{"formula": "trirutile MgSb₂O₆(100)/orthorhombic PbO(100) heterojunction", "xc": "ML-r²SCAN+rVV10 with HSE06 band edges", "band offset VBM(MgSb₂O₆) − VBM(PbO) [eV]": -3.11}
{"formula": "amorphous Ge17As66S17", "xc": "ML-r²SCAN+rVV10", "remark": "a learned potential made the glass", "formation energy per atom [eV atom⁻¹]": 0.03}
{"formula": "PtFeMnTa", "sg": "Pmmm", "xc": "ML-r2SCAN", "ΔEf [eV atom⁻¹]": -0.29}
{"formula": "Co₆In₂₇ZnMn₃Sr₂", "sg": "Fmmm", "xc": "ML-r2SCAN", "ΔEf [eV atom⁻¹]": -0.08}